Estimates, from a fitted model

# ML-estimated second-order elastic constant C12 [GPa]; ML-estimated melting temperature [K]; ML-estimated Youngs modulus [gigapascals]; ML-estimated bulk modulus [GPa]
tetragonal La1.52Sr0.48CuO4 (space group I4/mmm) is 88 1897 182 130
Cs2Ti0.8Sn0.2Br6 is 8.8 831 15.5 12
Mo3Sb5Te2 is 71 1461 153 110
hexagonal Co5As3 (space group P63/mmc) is 112 1281 172 150
W8Fe is 184 2850 371 320
Ca3Ge is 19.3 1329 46.6 33
Al3Pt is 96 1481 169 140
Cs0.02Rb0.98 is 2.49 309 1.88 2.4
MnCo is 138 1772 230 170
Mn0.5Mo0.5 is 87 1872 220 180
MnIrCu2 is 145 1448 182 170
Cd2C is 56 963 112 90
Mn0.975S0.0101Cl1.0125O1.0024 is 28.8 993 46.2 31
FeCoCu is 130 1380 161 150
Ar0.9Bi0.1 is 4.33 219 9.0 6.1
CeTeO is 50 2008 82 73
CaTlAuF8 is 15.8 696 35.0 26
Li3PtF7 is 30.2 830 62 45
CaAl3 is 29.8 1258 93 59
CMo is 225 2913 546 350
Rb0.01K0.99F is 14.3 1117 41.5 32
Ta0.486Al0.16Nb0.054Co0.3 is 147 1848 205 210
Mn3Ge4 is 42.1 1087 151 100
KPd13 is 113 1685 132 160